# Properties predicted by machine learning for materials that may not exist (not first-principles results)

According to ML-r2SCAN, crystalline HfNbN$_2$/SiO$_2$ (remark: a learned potential made the glass) has an unrelaxed W$_{ad}$ of 0.48 J/m^2.
At the ML-r2SCAN level, crystalline Hf$_3$Zr/Al$_2$O$_3$, interfacial oxygen 2 nm⁻² (remark: a learned potential made the glass) shows an unrelaxed W$_{ad}$ of 3.41 J/m^2.
According to ML-r2SCAN, crystalline HfTiN2 on amorphous HfSiO4 (remark: a learned potential made the glass) has an unrelaxed W$_{ad}$ of 1.50 J/m^2.
According to ML-r2SCAN, Fe$_3$Ir/Al$_2$O$_3$, interfacial oxygen 4.5 nm⁻² (remark: a learned potential made the glass) has an unrelaxed W$_{ad}$ of 2.14 J/m^2.
According to ML-r2SCAN, MgZr/ZrO$_2$ (remark: a learned potential made the glass) has an unrelaxed W$_{ad}$ of 2.48 J/m^2.
At the ML-r2SCAN level, Ba$_3$W/ZrO$_2$ (remark: a learned potential made the glass) shows an unrelaxed W$_{ad}$ of 2.93 J/m^2.
According to ML-r2SCAN, GaZn on amorphous HfO2 (remark: a learned potential made the glass) has an unrelaxed W$_{ad}$ of 0.89 J/m^2.
According to ML-r2SCAN, W$_3$Pt/HfSiO$_4$ (remark: a learned potential made the glass) has an unrelaxed W$_{ad}$ of 1.55 J/m^2.
According to ML-r2SCAN, Co$_3$Ru/HfSiO$_4$, interfacial oxygen 4.5 nm⁻² (remark: a learned potential made the glass) has an unrelaxed W$_{ad}$ of 1.36 J/m^2.
At the ML-r2SCAN level, largely disordered Pb3Mg on amorphous ZrO2 (remark: a learned potential made the glass) shows an unrelaxed W$_{ad}$ of 1.13 J/m^2.
At the ML-r2SCAN level, crystalline Lu/Al$_2$O$_3$ (remark: a learned potential made the glass) shows an unrelaxed W$_{ad}$ of 4.83 J/m^2.
According to ML-r2SCAN, crystalline V$_3$BeC$_4$/HfO$_2$, interfacial oxygen 4.5 nm⁻² (remark: a learned potential made the glass) has an unrelaxed W$_{ad}$ of 3.43 J/m^2.
At the ML-r2SCAN level, crystalline AlCr/HfSiO$_4$ (remark: a learned potential made the glass) shows an unrelaxed W$_{ad}$ of 1.47 J/m^2.
At the ML-r2SCAN level, largely disordered CrHf/Al$_2$O$_3$, interfacial oxygen 7 nm⁻² (remark: a learned potential made the glass) shows an unrelaxed W$_{ad}$ of 2.93 J/m^2.
According to ML-r2SCAN, Pd$_3$W/HfSiO$_4$, interfacial oxygen 7 nm⁻² (remark: a learned potential made the glass) has an unrelaxed W$_{ad}$ of 1.40 J/m^2.
According to ML-r2SCAN, Nb$_3$Pt/HfO$_2$ (remark: a learned potential made the glass) has an unrelaxed W$_{ad}$ of 3.01 J/m^2.
At the ML-r2SCAN level, LaV/Al$_2$O$_3$ (remark: a learned potential made the glass) shows an unrelaxed W$_{ad}$ of 2.90 J/m^2.
At the ML-r2SCAN level, largely disordered LaW/ZrO$_2$, interfacial oxygen 2 nm⁻² (remark: a learned potential made the glass) shows an unrelaxed W$_{ad}$ of 4.13 J/m^2.
According to ML-r2SCAN, crystalline AgOs on amorphous Al2O3 with 2 O/nm² between them (remark: a learned potential made the glass) has an unrelaxed W$_{ad}$ of 1.57 J/m^2.
According to ML-r2SCAN, Hf3Sr on amorphous ZrO2 with 2 O/nm² between them (remark: a learned potential made the glass) has an unrelaxed W$_{ad}$ of 3.74 J/m^2.
According to ML-r2SCAN, BiW/HfSiO$_4$ (remark: a learned potential made the glass) has an unrelaxed W$_{ad}$ of 0.13 J/m^2.
At the ML-r2SCAN level, Mo$_3$Sr/SiO$_2$ (remark: a learned potential made the glass) shows an unrelaxed W$_{ad}$ of 2.23 J/m^2.
At the ML-r2SCAN level, Pt$_3$Sc/ZrO$_2$ (remark: a learned potential made the glass) shows an unrelaxed W$_{ad}$ of 2.62 J/m^2.
At the ML-r2SCAN level, Ag$_3$Ti/ZrO$_2$ (remark: a learned potential made the glass) shows an unrelaxed W$_{ad}$ of 1.82 J/m^2.
At the ML-r2SCAN level, crystalline Pt/SiO$_2$ (remark: a learned potential made the glass) shows an unrelaxed W$_{ad}$ of 0.39 J/m^2.
According to ML-r2SCAN, Al$_3$W/ZrO$_2$ (remark: a learned potential made the glass) has an unrelaxed W$_{ad}$ of 1.97 J/m^2.
At the ML-r2SCAN level, LaTc/ZrO$_2$ (remark: a learned potential made the glass) shows an unrelaxed W$_{ad}$ of 3.14 J/m^2.
According to ML-r2SCAN, AuBe/SiO$_2$ (remark: a learned potential made the glass) has an unrelaxed W$_{ad}$ of 1.13 J/m^2.
According to ML-r2SCAN, Pt$_3$Ru/HfO$_2$ (remark: a learned potential made the glass) has an unrelaxed W$_{ad}$ of 1.64 J/m^2.
At the ML-r2SCAN level, crystalline W3NiN4 on amorphous HfSiO4 with 2 O/nm² between them (remark: a learned potential made the glass) shows an unrelaxed W$_{ad}$ of 1.52 J/m^2.
According to ML-r2SCAN, Ni$_3$Ga/SiO$_2$ (remark: a learned potential made the glass) has an unrelaxed W$_{ad}$ of 0.44 J/m^2.
According to ML-r2SCAN, crystalline Cr3Y on amorphous HfO2 with 2 O/nm² between them (remark: a learned potential made the glass) has an unrelaxed W$_{ad}$ of 3.75 J/m^2.